Estimates, from a fitted model

Columns: ML-estimated bulk modulus B [GPa]; ML-estimated total thermal conductivity [W/(m K)]; ML-estimated melting temperature [K]; ML-estimated atomic volume [Å^3]
Ta0.3W0.7B: 342 40.6 3047 10.43
LaAl0.4Ni4.6: 134 20.4 1549 14.57
BeGa$_2$O$_4$: 210 13.2 1906 9.24
C$_6$Co$_3$Cr$_2$N$_{14}$Zn$_6$: 98 3.79 1275 12.89
RbMg$_4$Zn$_3$HO$_8$: 82 3.84 1580 12.44
Ba$_2$OF$_2$: 60 2.04 1647 20.5
Ti$_{0.9}$Zr$_{0.1}$C: 238 34.5 3185 10.82
VS2O6 (P21/c): 21.2 2.74 651 13.77
RePb6O12 (R-3): 66 1.14 1125 15.77
Sr(RhSb$_3$)$_4$ (No. 204): 95 2.32 1287 24.1
K1.43Na0.57NiC2O6: 54 2.04 1095 12.48
Cs$_3$As$_7$Pb$_2$O$_{21}$: 41.8 1.36 1110 17.22
Bi3S4: 37.9 2.52 1033 25.4
CeGeO$_4$: 171 8.0 1779 12.67
Cr$_3$TeBr: 45.9 2.27 1236 19.60
K$_{0.3}$Tl$_{1.7}$ReF$_6$: 30.9 0.67 724 16.77
SrRh$_6$: 170 36.8 1861 16.56
NbAl1.41Cu0.59: 158 26.0 1746 15.30
Al$_{0.7}$Ga$_{0.3}$PO$_4$: 35.2 3.12 1228 12.99
CeBiSe2O: 71 0.82 1462 23.7
KCdZn$_2$F$_7$: 68 2.16 1130 13.59
Sr3Zn6Ge4WO20: 94 1.67 1595 13.57
MoSn$_2$: 117 6.6 1492 20.5
Na$_3$N$_7$: 22.7 4.10 642 14.20